Task: estimate the ML-r²SCAN and r²SCAN+rVV10 result for MoAsSe (space group R3m).
Answer: high-frequency dielectric constant ε$_∞$ 15

Task: estimate the ML-HSE06 result for MoSb2F12 (space group Cmm2).
Answer: high-frequency dielectric constant ε$_∞$ 2.4

Q: What does ML-HSE06 give for LiFeC$_2$O$_6$ (space group C2/c, #15)?
A: The high-frequency dielectric constant ε$_∞$ is 3.4.

Task: estimate the ML-HSE06 result for ZnSiO3 (space group P31m).
Answer: high-frequency dielectric constant ε$_∞$ 3.0

Task: estimate the ML-r²SCAN result for GdPaHf6O16 (space group P1).
Answer: high-frequency dielectric constant ε$_∞$ (r2SCAN) 4.7

Task: estimate the ML-r²SCAN result for Ca2Al2SiO7 (space group P21).
Answer: high-frequency dielectric constant ε$_∞$ 2.8

Task: estimate the ML-r²SCAN result for YBi$_3$S$_6$ (space group R$\bar{3}$, #148).
Answer: high-frequency dielectric constant ε$_∞$ (r2SCAN) 9

Q: What does ML-r²SCAN and r²SCAN+rVV10 give for Ir$_2$Sn$_3$S$_3$ (space group R$\bar{3}$, #148)?
A: The high-frequency dielectric constant ε$_∞$ is 13.

Task: estimate the ML-HSE06 result for Ru$_2$TlRb$_3$O$_8$ (space group P$\bar{3}$m1, #164).
Answer: high-frequency dielectric constant ε$_∞$ 3.4

Q: What does ML-r²SCAN give for AlYCaSiO$_6$ (space group Pc, #7)?
A: The high-frequency dielectric constant ε$_∞$ (r2SCAN) is 3.7.

Q: What does ML-r²SCAN give for W$_2$AgYO$_8$ (space group C2/m, #12)?
A: The high-frequency dielectric constant ε$_∞$ is 4.5.

Task: estimate the ML-HSE06 result for Rh$_3$P$_{11}$ (space group Cm, #8).
Answer: high-frequency dielectric constant ε$_∞$ 14

Task: estimate the ML-r²SCAN+U and HSE06 result for CoBaTeO$_5$ (space group C2/c, #15).
Answer: high-frequency dielectric constant ε$_∞$ 3.7

Q: What does ML-HSE06 give for Cs2Cu(H2P2O7)2·2H2O (space group P-1)?
A: The high-frequency dielectric constant ε$_∞$ is 2.3.

Q: What does ML-HSE06 give for LaMnAgTe$_3$ (space group Cm, #8)?
A: The high-frequency dielectric constant ε$_∞$ is 8.0.

Task: estimate the ML-HSE06 result for Fr2NaCoF6 (space group C2/m).
Answer: high-frequency dielectric constant ε$_∞$ 2.4